Estimates, from a fitted model

# ML-estimated Young modulus [gigapascals]; ML-estimated shear modulus [GPa]; ML-estimated formation energy [eV/at.]; ML-estimated coefficient of thermal conductivity [W/(m K)]
N$_{9}$H$_{13}$ = 18 7.0 -0.02 2.8
Nb$_{7}$Ge = 200 71 -0.17 10
Si$_{0.91}$Sn$_{0.09}$ = 130 55 -0.01 23
Ti$_{0.9}$Sc$_{0.1}$C = 430 179 -0.9 31
SiC$_{1.017}$Ga$_{0.0138}$Zn$_{0.0012}$ = 420 182 -0.34 190
AsBCaO5 = 140 55 -2.5 3.6
Nb$_{0.08}$Ta$_{0.92}$ = 180 68 -0.03 50
GdNb = 77 29.6 0.00 16